Estimated by a model fitted to DFT

Pmmn Cu3Al(001) on Pnnm FeP2(010) by ML-predicted r2SCAN+rVV10 (remark: this method failed a lab check: work of separation) => work of interfacial separation 2.31 J/m²
tetragonal Nb4O5(101) on top of cubic Co2FeAl(111) by ML-predicted r2SCAN+rVV10 => work of interfacial separation 2.96 J/m²
Pm-3m BaMoO3(110) on Fd-3m SrPd2(111) by ML-predicted r2SCAN+rVV10 => work of interfacial separation 1.25 J/m²
Fm-3m NbN(100) on P4/mmm NbIr(101) by ML-predicted r2SCAN+rVV10 => work of interfacial separation 2.98 J/m²
P6222 NbSi2(0001) on Fm-3m Co2FeAl(100) by ML-predicted r2SCAN+rVV10 => work of interfacial separation 4.5 J/m²
cubic YP(100) on top of trigonal Te(10-10) by ML-predicted r2SCAN+rVV10 (remark: this method failed a lab check: work of separation) => work of interfacial separation 0.57 J/m²
hexagonal YGa2(10-11) on top of hexagonal Ti(10-11) by ML-predicted r2SCAN+rVV10 => work of interfacial separation 3.13 J/m²
trigonal ZrTe2(0001) on top of orthorhombic InI(010) by ML-predicted r2SCAN+rVV10 (remark: this method failed a lab check: work of separation) => work of interfacial separation 0.33 J/m²
hexagonal Pd2Si(11-21) on top of cubic YbPd(111) by ML-predicted r2SCAN+rVV10 => work of interfacial separation 2.78 J/m²
orthorhombic ZnO2H2(001) on top of hexagonal AlN(10-10) by ML-predicted r2SCAN+rVV10 => work of interfacial separation 2.35 J/m²
tetragonal InBi(001) on top of tetragonal BaS3(001) by ML-predicted r2SCAN+rVV10 (remark: this method failed a lab check: work of separation) => work of interfacial separation 0.39 J/m²
orthorhombic CaNb2O6(010) on top of orthorhombic Gd3NbO7(100) by ML-predicted r2SCAN+rVV10 => work of interfacial separation 1.85 J/m²
hexagonal Ti3Al(10-10) on top of tetragonal FePt(001) by ML-predicted r2SCAN+rVV10 => work of interfacial separation 5.24 J/m²
cubic Fe(110) on top of cubic RuTe2(100) by ML-predicted r2SCAN+rVV10 (remark: this method failed a lab check: work of separation) => work of interfacial separation 2.02 J/m²
trigonal SiO2(10-10) on top of tetragonal Bi2O2Se(112) by ML-predicted r2SCAN+rVV10 => work of interfacial separation 1.47 J/m²
C2/m Nb2Se(001) on P63/mmc PtSn(10-10) by ML-predicted r2SCAN+rVV10 => work of interfacial separation 1.06 J/m²
I41/amd Sn(110) on I4/mmm Sr2TiO4(110) by ML-predicted r2SCAN+rVV10 (remark: this method failed a lab check: work of separation) => work of interfacial separation 0.63 J/m²
P-3m1 Ni2In3(01-11) on P63/m Nb3S4(11-20) by ML-predicted r2SCAN+rVV10 => work of interfacial separation 1.09 J/m²
cubic VRh3(110) on top of hexagonal Er(0001) by ML-predicted r2SCAN+rVV10 => work of interfacial separation 4.52 J/m²
SiO2(100) (rutile structure) with an Au(111) overlayer by ML-predicted r2SCAN+rVV10 (remark: this method failed a lab check: a work of adhesion's change between two substrates) => work of separation (WoS) 0.39 J/m²
cubic TmMg(100) on top of hexagonal Tb(10-10) by ML-predicted r2SCAN+rVV10 => work of interfacial separation 2.29 J/m²
P63/mmc Ti2GaN(0001) on P42/mnm CoGa3(001) by ML-predicted r2SCAN+rVV10 => work of interfacial separation 4.06 J/m²
hexagonal Mg(10-10) on top of orthorhombic Ag2GeO3(010) by ML-predicted r2SCAN+rVV10 (remark: this method failed a lab check: work of separation) => work of interfacial separation 2.33 J/m²
MgTiO3(0001) (ilmenite structure) with an Al(111) overlayer by ML-predicted r2SCAN+rVV10 (remark: this method failed a lab check: a work of adhesion's change between two substrates) => work of separation (WoS) 0.71 J/m²
trigonal CaMg2Sb2(0001) on top of cubic CdS(110) by ML-predicted r2SCAN+rVV10 => work of interfacial separation 0.86 J/m²
cubic Y2C3(110) on top of monoclinic Pb2O3(10-1) by ML-predicted r2SCAN+rVV10 (remark: this method failed a lab check: work of separation) => work of interfacial separation 4.53 J/m²
W(110) [Pm-3n] on top of orthorhombic Sr2Ta2O7(010) by ML-predicted r2SCAN+rVV10 (remark: this method failed a lab check: work of separation) => work of interfacial separation 1.75 J/m²
rhombohedral Bi(01-12) on top of tetragonal MoSi2(101) by ML-predicted r2SCAN+rVV10 => work of interfacial separation 1.52 J/m²
Pm-3m YPt3(100) on F-43m ScPdSb(100) by ML-predicted r2SCAN+rVV10 (remark: this method failed a lab check: work of separation) => work of interfacial separation 2.98 J/m²
Ga-terminated Ti2GaC(0001) (211 MAX structure) with a Mo(110) overlayer by ML-predicted r2SCAN+rVV10 (remark: this method has passed no lab check, and failed one on pairs that react) => work of separation (WoS) 4.18 J/m²
cubic TiIr3(111) on top of trigonal Ta2N(0001) by ML-predicted r2SCAN+rVV10 => work of interfacial separation 6.23 J/m²
P4/mmm CoPt(101) on Pnnm CuSe2(101) by ML-predicted r2SCAN+rVV10 => work of interfacial separation 1.92 J/m²